Estimated by a model fitted to DFT

When a film of P63/mmc Ti(0001) on P-62m CaP(10-10) is calculated with surrogate r2SCAN+rVV10 (remark: this method failed a lab check: work of separation), the work of separation is 2.7 J/m².
We ran surrogate r2SCAN+rVV10 on a film of Im-3m Li(110) on Fm-3m Rh(110) and found that its work of separation is 3.28 J/m².
We ran surrogate r2SCAN+rVV10 on R-3m Ca2AsI(10-14) on Fm-3m GeTe(100) and found that its work of separation is 0.57 J/m².
When a film of Cmc21 HfGeTe4(010) on F-43m GaP(100) is calculated with surrogate r2SCAN+rVV10, the work of separation is 0.3 J/m².
We ran surrogate r2SCAN+rVV10 on a film of Fm-3m ThN(100) on P4/mmm NbRu(110) and found that its work of separation is 2.63 J/m².
When a film of Fm-3m CoSi2(111) on Pc Ag2ZnSiS4(010) is calculated with surrogate r2SCAN+rVV10 (remark: this method failed a lab check: work of separation), the work of separation is 1.13 J/m².
We ran surrogate r2SCAN+rVV10 on P-3m1 Ni2In3(0001) on Pmmn Cu3Al(100) and found that its work of separation is 2.13 J/m².
We ran surrogate r2SCAN+rVV10 on a film of P-3m1 Tm2O2S(0001) on P3121 AlPO4(0001) and found that its work of separation is 1.45 J/m².
When P21 Te2O5(001) on R3m GeTe(11-20) is calculated with surrogate r2SCAN+rVV10, the work of separation is 0.67 J/m².
When Re(0001) on Ga2O3(100) (β-gallia structure) is calculated with surrogate r2SCAN+rVV10 (remark: this method failed a lab check: a work of adhesion's change between two substrates), the work of separation is 1.1 J/m².
When a film of Cmce LaOS(110) on P-3m1 La2O2Se(0001) is calculated with surrogate r2SCAN+rVV10, the work of separation is 0.88 J/m².
When a film of P4/mmm CoPt(001) on Fd-3m MgSc2S4(100) is calculated with surrogate r2SCAN+rVV10 (remark: this method failed a lab check: work of separation), the work of separation is 1.96 J/m².
We ran surrogate r2SCAN+rVV10 on a film of P4/nmm LaCuOSe(100) on Cmcm Sr2Ta2O7(010) and found that its work of separation is 0.88 J/m².
We ran surrogate r2SCAN+rVV10 on a film of Fm-3m TiC(100) on Cmce CoGe2(111) and found that its work of separation is 1.75 J/m².
We ran surrogate r2SCAN+rVV10 on a film of R-3m AgInO2(01-12) on P63/m AcCl3(10-10) and found that its work of separation is 0.53 J/m².
When Pnnm CrB4(001) on F-43m AlP(110) is calculated with surrogate r2SCAN+rVV10 (remark: this method failed a lab check: work of separation), the work of separation is 2.12 J/m².
We ran surrogate r2SCAN+rVV10 on P6/mmm YSi2(10-10) on Pm-3m SmRh(110) and found that its work of separation is 2.68 J/m².
When a film of I41/amd Mo2N(001) on Pm-3m RuAl(110) is calculated with surrogate r2SCAN+rVV10, the work of separation is 3.92 J/m².
We ran surrogate r2SCAN+rVV10 on a film of P-3m1 PdTe2(0001) on P63/mcm Zr5Si3(0001) and found that its work of separation is 2.6 J/m².
We ran surrogate r2SCAN+rVV10 on I4/mmm NbGa3(112) on Pnna SnWO4(010) (remark: this method failed a lab check: work of separation) and found that its work of separation is 1.05 J/m².
When a film of Pbcn FeAl3Si2(001) on Fm-3m KF(100) is calculated with surrogate r2SCAN+rVV10 (remark: this method failed a lab check: work of separation), the work of separation is 0.62 J/m².
When Li(110) deposited on TaN-terminated TaN(10−11) (tungsten carbide structure) is calculated with surrogate r2SCAN+rVV10 (remark: this method has passed no lab check, and failed one on pairs that react), the work of separation is 2.34 J/m².
We ran surrogate r2SCAN+rVV10 on a film of Fm-3m ErAs(100) on P-4m2 Si3Ge(210) [diamond structure (310)] (remark: this method failed a lab check: work of separation) and found that its work of separation is 1.24 J/m².
We ran surrogate r2SCAN+rVV10 on a film of P213 PdGa(100) on Fm-3m SrO(100) (remark: this method failed a lab check: work of separation) and found that its work of separation is 0.86 J/m².